- monoclinic Mg₂InGa₃ in No. 15: ML-r2SCAN interband part of Im ε(ω) at a photon energy of 1.5 eV 40.3
- triclinic Sn₆H₉O₉P₃ in No. 2: ML-r²SCAN+rVV10 average volume per atom 14.6 Å3/atom
- tetragonal BaCa₂SnN in No. 123: ML-r²SCAN+rVV10 interband part of Im ε(ω) at a photon energy of 1 eV 5.8
- Pm-3m Pd₃Sn (100)/C2/m tantalum diarsenide (20-1) interface, coincidence cell 2: ML-r²SCAN+rVV10 shortest nearest-neighbor distance across the interface 2.37 Å